Within ML-r2SCAN+U, Co3Fe(RuO4)4 [Pm] is found to have an energy offset of the next same-spin conduction band of 0.07 eV.

Cs2Mg3InAgTe5 [C2/c] (at 300 K) was studied in ML-r2SCAN+rVV10, where its percentage contribution of four-phonon processes to the scattering of heat-carrying phonons equals 20.0.